{"formula": "Sr2NiRu3Si4", "sg": "P-4m2", "xc": "ML-r2SCAN", "Drude plasma energy ħΩ_p [eV]": 3.48}
{"formula": "monoclinic Pd5Co15Al42Ho8", "sg": "No. 12", "xc": "ML-r2SCAN", "Drude plasma energy ħΩ_p [eV]": 2.55}
{"formula": "Mg5AlSn4", "sg": "P4/mmm", "xc": "ML-r2SCAN", "Drude plasma energy ħΩ_p [eV]": 8.86}
{"formula": "ThIrAl", "sg": "P-62m", "xc": "ML-r2SCAN", "Drude plasma energy ħΩ_p [eV]": 3.19}
{"formula": "rhombohedral V2Tc4PdY", "sg": "No. 166", "xc": "ML-r2SCAN", "Drude plasma energy ħΩ_p [eV]": 3.49}
{"formula": "BaAsGaSn", "sg": "R3m", "xc": "ML-r2SCAN", "Drude plasma energy ħΩ_p [eV]": 2.05}
{"formula": "monoclinic Pt3MgLa4Se", "sg": "No. 10", "xc": "ML-r2SCAN", "Drude plasma energy ħΩ_p [eV]": 2.56}
{"formula": "tetragonal InRu5Fe4", "sg": "No. 123", "xc": "ML-r2SCAN", "Drude plasma energy ħΩ_p [eV]": 3.58}